Approximate values: calculated results with some random noise added.

Evaluating the migration barrier (in all three dimensions) for interstitial Mo diffusion in garnet Y₃Al₅O₁₂ (Ia3̄d, charge state +3, unpaired electrons: 3) with approximate HSE06 gives about 2.0 eV.
The predicted migration barrier (in all three dimensions) for vacancy-assisted diffusion of substitutional Te on Ge sites in diamond-cubic Ge (Fd3̄m, charge state -2), using approximate r²SCAN, is 0.89 eV.
Turning to vacancy-assisted diffusion of substitutional Zn on Ag sites in fcc Ag (Fm3̄m), the approximate r²SCAN top of the highest hop in which the guest moves amounts to 0.70 eV.
Method: approximate HSE06; property: conduction band offset (Si0.75Ge0.25 less Si); structure: the Si₀.₇₅Ge₀.₂₅/Si(001) heterointerface (remark: the alloy is an ordered stand-in); value: -0.11 eV.
Approximate r²SCAN puts the unrelaxed work of separation for a Pd₃Be/amorphous Al₂O₃ stack (remark: a learned potential made the glass) at 1.30 J/m².
For the top of the highest hop in which the guest moves of vacancy-assisted diffusion of substitutional S on O sites in wurtzite BeO (P6₃mc, charge state 0) (remark: At the highest saddle the closed shell isn't the lowest electronic state), approximate HSE06 yields about 4.50 eV.
What does approximate HSE06 give for the binding energy (positive if they attract) (Fermi level at mid-gap) of a complex of an As-for-Si substitution and a Ga-for-Si substitution in 4H-SiC (P6₃mc)? 0.57 eV.
When a La₃Nb/amorphous ZrO₂ stack (remark: a learned potential made the glass; doubtful) is treated with approximate r2SCAN with HSE06 band edges, the hole barrier is 4.71 eV.
The approximate r²SCAN number for the activation energy of diffusion of vacancy-assisted diffusion of substitutional Mn on Al sites in fcc Al (Fm3̄m) is 2.0 eV.
At the approximate r2SCAN+rVV10 with HSE06 band edges level, the electron barrier from the lower sheet into the upper for GaSe on MgPSe3 is about 0.82 eV.
Note on a complex of a Si-for-B substitution and H at an interstitial site in cubic BN: binding energy (positive if they attract) (between neutral defects) with approximate HSE06 is about 3.66 eV.
[approximate PBE0] The binding energy (positive if they attract) (N_O(-1) + Ti_In(+1) → N_O–Ti_In(0)) for a complex of a N-for-O substitution and a Ti-for-In substitution in c-In₂O₃ is about 0.50 eV.
